Estimated by a model fitted to DFT

crystal	functional	remark	work of separation [J/m²]
tetragonal Nd2O2Te(103) covered by cubic Co2MnGa(110)	surrogate r2SCAN+rVV10	this method failed a lab check: work of separation	1.48
P63/mmc Pm(0001) on Pm-3m NiAl(110)	surrogate r2SCAN+rVV10	-	2.82
loellingite FeAs2(001) covered by cubic LaSn3(111)	surrogate r2SCAN+rVV10	this method failed a lab check: work of separation	1.77
cubic Laves phase YNi2(111) covered by orthorhombic Cu2GeTe3(010)	surrogate r2SCAN+rVV10	-	2.46
C-type Lu2O3(100) covered by cubic Cs2PtCl6(100)	surrogate r2SCAN+rVV10	-	0.94
B2 ErMg(110) covered by cubic AuZn(111)	surrogate r2SCAN+rVV10	-	2.98
B1 NaI(100) covered by cubic GaSb(100)	surrogate r2SCAN+rVV10	-	0.35
Pm-3m TbMg(100) on P21/c Co2Al9(001)	surrogate r2SCAN+rVV10	-	2.93
rhombohedral MgCN2(01-12) covered by cubic LuS(100)	surrogate r2SCAN+rVV10	this method failed a lab check: work of separation	0.71
tetragonal AlInAs2(112) [zincblende (110)] covered by C15 MgCu2(110)	surrogate r2SCAN+rVV10	this method failed a lab check: work of separation	1.82
R-3m PtCoO2(0001) on Fm-3m Pd(100)	surrogate r2SCAN+rVV10	-	4.85
C49 ZrSi2(021) covered by face-centered cubic Ag(111)	surrogate r2SCAN+rVV10	-	2.04
TiSi2(010) [Cmcm] covered by cubic ScAl3(100)	surrogate r2SCAN+rVV10	-	2.95
half-Heusler LiAlSi(110) covered by monoclinic Sc2Si2O7(110)	surrogate r2SCAN+rVV10	-	0.81
Fm-3m HgPo(100) on Fm-3m HoS(100)	surrogate r2SCAN+rVV10	-	1.29
trigonal Pr2O2S(0001) covered by cubic CaO(100)	surrogate r2SCAN+rVV10	-	0.84
orthorhombic Cu2SnTe3(010) covered by C15 LuIr2(110)	surrogate r2SCAN+rVV10	-	2.42
monoclinic Ba2Bi2O5(100) covered by hexagonal Co(10-10)	surrogate r2SCAN+rVV10	this method failed a lab check: work of separation	1.44
orthorhombic ZnGeN2(100) covered by Td-WTe2(001)	surrogate r2SCAN+rVV10	this method failed a lab check: work of separation	0.46
hexagonal TiB2(10-12) covered by cubic RuAl(111)	surrogate r2SCAN+rVV10	-	5.12
cubic BaF2(111) covered by D03 LaMg3(100)	surrogate r2SCAN+rVV10	this method failed a lab check: work of separation	0.63
perovskite PrScO3(100) covered by cubic K2O(110)	surrogate r2SCAN+rVV10	-	1.01
rhombohedral NiTiO3(0001) covered by hexagonal NbSi2(0001)	surrogate r2SCAN+rVV10	this method failed a lab check: work of separation	1.9
hexagonal Nb3Te4(10-10) covered by fcc Cu(100)	surrogate r2SCAN+rVV10	-	1.6
P-3m1 ZrTe2(0001) on R-3m NaLuS2(0001)	surrogate r2SCAN+rVV10	this method failed a lab check: work of separation	0.39
cubic RhSi(111) covered by L10 NbIr(101)	surrogate r2SCAN+rVV10	-	4.16
I-42d AgInS2(110) on Fm-3m ScN(100)	surrogate r2SCAN+rVV10	-	0.65
orthorhombic Sb2S3(100) covered by cubic Ir(100)	surrogate r2SCAN+rVV10	this method failed a lab check: work of separation	2.44
Pbca ZnSb(100) on F-43m ZnS(110)	surrogate r2SCAN+rVV10	-	0.31
In(101) on CaSnO3(001) (orthorhombic perovskite structure)	surrogate r2SCAN+rVV10	this method failed a lab check: a work of adhesion's change between two substrates	0.99
I-42d AgGaTe2(110) on Immm Na2PtO2(001)	surrogate r2SCAN+rVV10	-	0.53
Zr(0001) on W2B(101)	surrogate r2SCAN+rVV10	this method has passed no lab check, and failed one on pairs that react	5.18